However they are worded, all statements below give machine-learned estimates of the named method's results, not calculations or measurements. Some random noise has been added.

For reference, the ML-predicted HSE06 neutral-pair binding energy for substitutional Mn on the W site paired with substitutional Al on the W site at nearest-neighbour distance in WSe2 (P63/mmc) is about 1.04 eV.
Entry for Ir(111) deposited over Mn at 2/3 monolayer coverage on rhombohedral MoB2-type MoB2(01-12) (remark: this method has passed no lab check, and failed one on pairs that react): ML-predicted r2SCAN+rVV10 interfacial work of separation (both surfaces relaxed, impurity retained by the one that binds it more strongly) = 5.8 J/m2.
The pairwise binding energy that ML-predicted HSE06 assigns to interstitial Pd and Pt at an interstitial site on neighbouring sites in BAs (remark: all defects neutral) is about 2.2 eV.
The value we adopt for the ML-predicted r2SCAN segregation energy (best interface site versus semiconductor bulk, negative values favour pile-up) of a single Ta interstitial at the amorphous Mg0.8Al0.2O1.1/Si(001) interface (remark: an idealized interface; a learned potential made the glass) is 0.3 eV.
With exchange and correlation described by ML-predicted r2SCAN+rVV10, the relaxed separation work for Pd(001) on YOF(0001) (rhombohedral oxyfluoride structure) with 9.7 atoms/nm² of F where the two meet (remark: this method failed a lab check: a work of adhesion's change between two substrates) is 0.76 J/m2.
